* Al4Ti2Hf [I4/mmm], (101) slab: ML-r²SCAN work function 4.53 eV